Surrogate-model predictions

Crystal	System	Functional	Result
rhombohedral LaAlO3	interstitial F directly beside the Y-on-Al substitution	ML-HSE06	complex binding energy with E_F at the valence band's top 0.65 eV
romarchite (SnO)	Zn on Sn's site next to interstitial Co	ML-predicted HSE06	binding energy (positive if they attract) (Zn_Sn(0) + Co_i(+1) → Zn_Sn–Co_i(+1)) 0.98 eV